Estimated by a model fitted to DFT

Q: What does estimated r2SCAN+rVV10 give for orthorhombic TaNi3(010)/orthorhombic CuTe(001)?
A: The interfacial work of separation is 2.06 J/m².